- Pd₄Sr₃Ir₃ (P-6): ML-r2SCAN meta-GGA resistivity times mean free path along worst axis 82 ×10⁻¹⁶ Ω m²
- SrNiGe (Pnma): ML-r2SCAN meta-GGA daylight through a 10 nm film 42.8 %
- Rh₅RuTi₆ (Cmmm): ML-r2SCAN meta-GGA absorption of a small sphere in water (700 to 1350 nm) 6.33 μm²/μm³
- ZnGaNb₂C (P4/mmm): ML-r2SCAN meta-GGA interband ε2 (2 eV) 19.5
- Mo₂Cu₂MgO₉ (P3): ML-r2SCAN meta-GGA log moment slope with log volume 0.05
- AlFe₈Nb₃ (R3m): ML-r2SCAN meta-GGA resistivity times mean free path along worst axis 19.9 ×10⁻¹⁶ Ω m²
- Zn₂Ni₅Sb (I4/mmm): ML-r2SCAN meta-GGA elastic constant (C13) 156 GPa
- AcTaO4 (P2/c): ML-HSE06 hybrid DFT reflectance below the gap 0.107
- Cu₂NiSr (R-3m): ML-r2SCAN meta-GGA interband ε2 (2 eV) 12.6
- RuAl(110) on GaN(11−20) (wurtzite structure): ML-r2SCAN+rVV10 spacing 1.93 Å
- Mn₇NiBr₁₂ (R-3): ML-r2SCAN+rVV10 density 4.63 g/cm³
- MnAcTeO₆ (P312): ML-r2SCAN meta-GGA magnetisation 0.341 T